ML estimates for known or invented materials

We ran ML-r2SCAN+rVV10 on Ba3Zr2Se7 [I4/mmm] and found that its electron effective mass is 0.242 m_e.
When the iridium(001)/SnO2-terminated cubic perovskite-type barium stannate (001) interface is calculated with ML-r2SCAN+rVV10 (remark: this method failed a lab check), the work of separation is 2.30 J/m².
When Pd12Pb3CO24 [C2/m] is calculated with ML-r²SCAN, the bulk modulus is 119 GPa.
We ran ML-r2SCAN with HSE06 band edges on Sc on Zr's site in Sr7Zr(BO3)6 [R-3] (remark: further charges may be stable) and found that its transition level above valence band (0/-1) is 1.38 eV.
We ran ML-r2SCAN with HSE06 band edges on Cl substituting for O in tribarium silicate [I4/mcm] (remark: further charges may be stable) and found that its transition level above valence band (0/-1) is 4.82 eV.
We ran ML-r²SCAN on In8Ti9WAu36 [R-3m] and found that its shear modulus is 31.0 GPa.
When the (Cu_Ru + Ru_Cu) defect complex in SrCu3Ru4PbO14 [I-4m2] (charge: 0) is calculated with ML-r²SCAN, the energy to exchange two nearby atoms is 1.12 eV.
When Rb3Cr4In2Sn3O24 [Cm] is calculated with ML-r2SCAN+U, the predicted band gap is 0.51 eV.
When Ga vacancy hopping in MgGa2 [P6/mmm] (path: the easiest) is calculated with ML-r2SCAN on a learned potential's paths, the migration barrier is 0.31 eV.
When melt-quenched amorphous Ga0.47Nb0.42Ta0.11Ox is calculated with ML-r2SCAN with HSE06's shift (remark: a learned potential made the glass; this method failed a lab check), the predicted Tauc gap is 4.43 eV.
When the (110) surface plane of ZnPt3 [Pm-3m] is calculated with an ML model of the study of adsorption in HSE06 (starting from r2SCAN's structures), the adsorption energy of H by HSE06 is -0.62 eV.
We ran ML-r²SCAN on K2Nb4O11 [P312] (remark: without LO-TO splitting) and found that its highest zone-center phonon is 887 cm-1.
When fcc platinum(111) on top of hexagonal Hf5Al3N(0001) is calculated with ML-r2SCAN+rVV10 (remark: this method failed a lab check), the work of separation is 5.88 J/m².
We ran ML-r²SCAN on NiSiS3 [R-3m] and found that its static dielectric constant is 9.5.
We ran ML-r2SCAN+rVV10 on melt-quenched amorphous zinc tin indium oxide (Zn0.44Sn0.32In0.24O1.44) (remark: a learned potential made the glass) and found that its formation energy is -1.69 eV/atom.
We ran ML-r²SCAN on a stack with a mixed oxide of germanium (75%) and niobium (25%) between amorphous SiO2 and amorphous HfO2 (remark: a learned potential made the glass; this method failed a lab check; the HfO2 is largely crystalline) and found that its threshold shift is -0.105 V.
When the ZrBi/β-Ga2O3(-201) interface is calculated with ML-r2SCAN with HSE06 band edges (remark: this method failed a lab check), the electron barrier is -0.35 eV.
When melt-quenched amorphous Ge–Si–Se (5 at.% Ge, 21 at.% Si and 74 at.% Se) is calculated with ML-r2SCAN+rVV10 (remark: a learned potential made the glass), the formation energy is -0.27 eV/atom.
When Na2HfI4Br2 [C2/m] is calculated with ML-HSE, the predicted band gap is 2.95 eV.
We ran ML-r²SCAN on the (100) surface plane of YAuB4 [Pbam] and found that its work function is 4.24 eV.
We ran ML-r²SCAN on the (103) surface plane of Mo5AlC2 [Immm] and found that its surface energy is 2.30 J/m2.
When tin(II) metaphosphate [Pbca] is calculated with ML-r2SCAN+rVV10, the hole mass is 3.7 m_e.
We ran ML-r²SCAN on the (001) surface plane of Y4Mg41BiAu6 [I4/mmm] and found that its work function is 3.53 eV.
We ran ML-HSE on TlThF7 [P21/c] and found that its predicted band gap is 5.15 eV.